# Values estimated by a neural network for known or invented materials

AlN(0001) contacted by Fe / ML-r2SCAN with HSE06 band edges (remark: this method failed a lab check) / Schottky barrier to the conduction band: 2.78 eV
YZn on H-terminated diamond(110) / ML-r2SCAN with HSE06 band edges (remark: this method failed a lab check) / Schottky barrier to the conduction band: 4.27 eV
Ge(001) contacted by ZrPt3 / ML-r2SCAN with HSE06 band edges (remark: this method failed a lab check) / Schottky barrier to the conduction band: 0.56 eV
Ge(111) contacted by Hf5Ge3 / ML-r2SCAN with HSE06 band edges (remark: this method failed a lab check) / Schottky barrier to the conduction band: 0.55 eV
Si(111) contacted by Pt2Ga3 / ML-r2SCAN with HSE06 band edges (remark: this method failed a lab check) / Schottky barrier to the conduction band: 0.72 eV
CdZnTe2(001) contacted by ScRu / ML-r2SCAN with HSE06 band edges (remark: this method failed a lab check) / Schottky barrier to the conduction band: 0.51 eV
CaAu5 on ZnTe(001) / ML-r2SCAN with HSE06 band edges (remark: this method failed a lab check) / Schottky barrier to the conduction band: 0.85 eV
GaN(0001) contacted by NiB / ML-r2SCAN with HSE06 band edges (remark: this method failed a lab check) / Schottky barrier to the conduction band: 1.40 eV
InAlAs2(001) contacted by TiPt3 / ML-r2SCAN with HSE06 band edges (remark: this method failed a lab check) / Schottky barrier to the conduction band: 0.64 eV
AlN(10-10) contacted by VSi2 / ML-r2SCAN with HSE06 band edges (remark: this method failed a lab check) / Schottky barrier to the conduction band: 2.33 eV
diamond(111) contacted by ScPt / ML-r2SCAN with HSE06 band edges (remark: this method failed a lab check) / Schottky barrier to the conduction band: 4.21 eV
6H-SiC(0001) contacted by Pt3Sn / ML-r2SCAN with HSE06 band edges (remark: this method failed a lab check) / Schottky barrier to the conduction band: 1.56 eV
Ga2AsP(001) contacted by VNi2 / ML-r2SCAN with HSE06 band edges (remark: this method failed a lab check) / Schottky barrier to the conduction band: 1.07 eV
ZnO(0001) contacted by HfNi2Si2 / ML-r2SCAN with HSE06 band edges (remark: this method failed a lab check) / Schottky barrier to the conduction band: -1.00 eV
GaN(0001) contacted by VNi2Ga / ML-r2SCAN with HSE06 band edges (remark: this method failed a lab check) / Schottky barrier to the conduction band: 0.81 eV
Si(110) contacted by TiPt8, with segregated W / ML-r2SCAN with HSE06 band edges (remark: this method failed a lab check) / Schottky barrier to the conduction band: 0.69 eV
ZnSe(001) contacted by V2C / ML-r2SCAN with HSE06 band edges (remark: this method failed a lab check) / Schottky barrier to the conduction band: 1.03 eV
Si(110) contacted by NbCr2, with segregated Ge / ML-r2SCAN with HSE06 band edges (remark: this method failed a lab check) / Schottky barrier to the conduction band: 0.43 eV
4H-SiC(000-1) contacted by Fe3Pt / ML-r2SCAN with HSE06 band edges (remark: this method failed a lab check) / Schottky barrier to the conduction band: 1.17 eV
YRh on CdZnTe2(001) / ML-r2SCAN with HSE06 band edges (remark: this method failed a lab check) / Schottky barrier to the conduction band: 0.32 eV
RhBi2 on ZnO(0001) / ML-r2SCAN with HSE06 band edges (remark: this method failed a lab check) / Schottky barrier to the conduction band: -0.52 eV
Ru2B3 on AlGaN2(10-10) / ML-r2SCAN with HSE06 band edges (remark: this method failed a lab check) / Schottky barrier to the conduction band: 1.69 eV
Ga2AsP(001) contacted by NbIr / ML-r2SCAN with HSE06 band edges (remark: this method failed a lab check) / Schottky barrier to the conduction band: 0.92 eV
F-terminated diamond(001) contacted by Zn / ML-r2SCAN with HSE06 band edges (remark: this method failed a lab check) / Schottky barrier to the conduction band: 1.28 eV